Learned estimates of DFT results for materials that may not exist

crystal & symmetry & case & method & remark & result \\
\hline
In$_2$PtSc$_2$ & P4/mbm, tetragonal & - & ML-r2SCAN & - & ω$_p$ 3.38 eV \\
monolayer MoSSe (S side down) on NbN(100) & - & - & ML-r²SCAN+rVV10 with HSE06 band edges & this method failed a lab check & φ$_{Bn}$ 0.31 eV \\
chalcopyrite MgGeAs$_2$(110)/rhombohedral CuInO$_2$(01$\bar{1}$2) stack & - & - & ML-r²SCAN+rVV10 & this method failed a lab check & work per unit area to separate the interface into two free surfaces 1.01 J/m2 \\
Zr6PS8O33F9 & P1 & - & ML-r2SCAN & - & G 15.2 GPa \\
AlGe$_2$Mg$_2$P$_5$ & P2$_1$, monoclinic & interstitial P (P$_{\mathrm{i}}$) & ML-r²SCAN+rVV10 with HSE06 band edges & further charges may be stable & trap level E$_t$ − E$_v$ (+/0) 0.93 eV \\
RbS$_2$Sm & R$\bar{3}$m, rhombohedral & (0001)-oriented surface, from the bulk band edges & ML-HSE06 & 4f levels left out & IP 2.30 eV \\
NaO$_6$Ti$_2$Tm & Pmn2$_1$, orthorhombic & neutral O vacancy (V$_{\mathrm{O}}$), O-rich chemical potentials & ML-r2SCAN & - & defect formation enthalpy ΔH$_f$ 5.68 eV \\
a-SiO$_2$-GeO$_2$-MgO (molar ratio 80:15:5) & - & - & ML-r²SCAN+rVV10 & a learned potential made the glass & E 65 GPa \\